Estimates from a network trained on simulations for real and hypothetical materials

[ML-r2SCAN+rVV10] rhombohedral InSe2S6 in R3: stiffness coefficient c12 = 17 GPa
[ML-r2SCAN+U and HSE06] MgSrNiTi3O9 in P3: ΣI_IR = 17732 km/mol
[ML-r2SCAN+rVV10] Ac4GeTe3 in Cmmm: ρ_calc = 7.7 g/cm3
[ML-r²SCAN] tetragonal Ir5MnSc6 in I-4m2: ρ_calc = 10 g/cm3
[ML-r2SCAN+rVV10] monoclinic VHf2Te4 in C2/m: ρ_calc = 8.4 g/cm3
[ML-r²SCAN] orthorhombic Ir5SnScLa in Fmmm: ħω_p,min = 2.0 eV
[ML-r²SCAN] Au2Ti5N4 in R-3m: ratio of bulk to shear moduli (K/G) = 2.3
[ML-r²SCAN] rhombohedral Al2Au2Zn in R-3m: real part ε1 of the complex permittivity for 633 nm light = -7